ML estimates for real and hypothetical materials (not calculations):

Crystal; Symmetry; Functional; Remark; Result
rhombohedral Cu2LiNpCl6; R3; ML-r²SCAN+rVV10; -; estimated band gap 1.52 eV
sodium(110)/Mo-terminated A15-structured trimolybdenum silicide (001); -; ML-r²SCAN+rVV10; this method failed a lab check; W_sep 1.39 J m⁻²
tin diselenide monolayer supported on aluminum(111); -; ML-r²SCAN+rVV10 with HSE06 band edges; this method failed a lab check; n-type SBH 0.43 eV
rhombohedral Al5Hf3N8; R-3m; ML-r2SCAN; -; bulk resistivity at room temperature 22.3 μΩ·cm